ML-r²SCAN gives a Na3InP2(1 0 2) slab [#137] a valence band maximum below the vacuum level of 3.17 eV. ML-r²SCAN gives a LiTlCdO3(2 0 -1) slab [#11] a valence band maximum below the vacuum level of 5.73 eV.